Surrogate-model predictions

Compound	Functional	Remark	Work of separation [J/m²]
hexagonal HfB2(0001)/hexagonal YSi2(11-20) interface	surrogate r2SCAN+rVV10	-	3.5
cubic YPt2(110)/monoclinic InNbO4(110) interface	surrogate r2SCAN+rVV10	this method failed a lab check: work of separation	2.84
P6/mmm HfB2(11-20) on Pna21 CdP2(100)	surrogate r2SCAN+rVV10	this method failed a lab check: work of separation	1.94
cubic CeO2(110)/orthorhombic NaMgF3(010) interface	surrogate r2SCAN+rVV10	-	0.86
cubic LaRu2(110)/cubic Ir3Ge7(110) interface	surrogate r2SCAN+rVV10	-	3.33
cubic Ti2C(110)/cubic Th(110) interface	surrogate r2SCAN+rVV10	-	3.25
cubic NbC(100)/trigonal Ti2O(01-11) interface	surrogate r2SCAN+rVV10	-	2.87
cubic ScAs(100)/rhombohedral Ti5Al2C3(0001) interface	surrogate r2SCAN+rVV10	-	3.16